Machine-learning estimates, not calculations

Cmcm CrB(021) on Pm-3m CuAu3(111) / estimated r2SCAN+rVV10 / work of separation 3.82 J/m²